AgHg2AlTe4 [I-42m], (001) surface, from the bulk band edges by ML-hybrid DFT (HSE06) -> ionization potential (IP) 5.3 eV
Li2C2O2N8·4H2O [#2], (010) facet, from the bulk band edges by ML-hybrid DFT (HSE06) -> ionization potential (IP) 7.4 eV
La2SnO2S3 [Pnma], (210) surface, from the bulk band edges by ML-hybrid DFT (HSE06) -> ionization potential (IP) 6.0 eV
AcLiOI2 [#62], (100) facet, from the bulk band edges by ML-hybrid DFT (HSE06) -> ionization potential (IP) 6.9 eV
MoNa5O4N [#63], (130) facet, from the bulk band edges by ML-DFT (r2SCAN) -> ionization potential (IP) 3.9 eV
YTa3O9 [P21/m], (100) surface, from the bulk band edges by ML-hybrid DFT (HSE06) -> ionization potential (IP) 8.2 eV
titanium(III) oxybromide (TiOBr) [#59], (001) facet, from the bulk band edges by ML-hybrid DFT (HSE06) -> ionization potential (IP) 6.5 eV
SrBaSe2O8 [#148], (10-14) facet, from the bulk band edges by ML-hybrid DFT (HSE06) -> ionization potential (IP) 8.8 eV
Zn4P6N12S [#217], (111) facet, from the bulk band edges by ML-DFT (r2SCAN) -> ionization potential (IP) 7.0 eV
SnAg2SeS2 [#36], (010) facet, from the bulk band edges by ML-DFT (r2SCAN) -> ionization potential (IP) 5.6 eV
Na2Cu(SO4)2·2H2O [P21/c], (010) surface, from the bulk band edges by ML-DFT (r2SCAN) -> ionization potential (IP) 6.6 eV
Ca2BaO3 [#71], (101) facet, from the bulk band edges by ML-hybrid DFT (HSE06) -> ionization potential (IP) 3.5 eV
diarsenic trioxide (As2O3) [#56], (110) facet, from the bulk band edges by ML-DFT (r2SCAN) -> ionization potential (IP) 6.2 eV
Zn3Na4S5 [#62], (112) facet, from the bulk band edges by ML-hybrid DFT (HSE06) -> ionization potential (IP) 5.4 eV
zircon-type holmium vanadate, (100) facet, from the bulk band edges by ML-hybrid DFT (HSE06) (remark: 4f levels left out) -> ionization potential (IP) 8.8 eV
LaCl3 [P63/m], (10-10) surface, from the bulk band edges by ML-hybrid DFT (HSE06) -> ionization potential (IP) 8.8 eV